Approximate values from a learned model

ML-r2SCAN+rVV10 gives C14H15BrO3 (P21) a hole density-of-states effective mass of 9 m_0. ML-r2SCAN+rVV10 predicts that the rubidium sodium indium chloride Rb₂NaInCl₄ (P2/m) has a hole density-of-states effective mass of 5 m_0. ML-r2SCAN+U predicts that Cu₁₀Mn₃Gd₃Na₃O₂₁ (Cmcm) has a hole density-of-states effective mass of 4 m_0. ML-r2SCAN+rVV10 predicts that C₅H₅PdN₄ (Pca2₁) has a hole density-of-states effective mass of 7 m_0. ML-r2SCAN+rVV10 predicts that Na2Ga2HfSe6 (C2/m) has a hole density-of-states effective mass of 1.9 m_0. ML-r2SCAN+rVV10 predicts that the scandium vanadium telluride Sc₂VTe₄ (P3̄m1) has a hole density-of-states effective mass of 2.7 m_0. ML-r2SCAN meta-GGA gives LiThO₅P (Pnma) a hole density-of-states effective mass of 5 m_0. ML-r2SCAN meta-GGA gives the cesium lead tantalum bromide Cs₂PbTa₆Br₁₈ (R3̄) a hole density-of-states effective mass of 6 m_0. ML-r2SCAN+U predicts that the rubidium sodium uranium bromide Rb₂NaUBr₆ (P2₁/c) has a hole density-of-states effective mass of 21 m_0. ML-r2SCAN+rVV10 predicts that C₁₂H₁₂CaSr₈Sc₂ (P2₁/c) has a hole density-of-states effective mass of 4 m_0. ML-r2SCAN meta-GGA gives CaMnB₂O₆ (P6₃/mmc) a hole density-of-states effective mass of 4 m_0. ML-r2SCAN+rVV10 predicts that the rubidium lithium silver bromide RbLi₂Ag₆Br₉ (Pm) has a hole density-of-states effective mass of 2.1 m_0.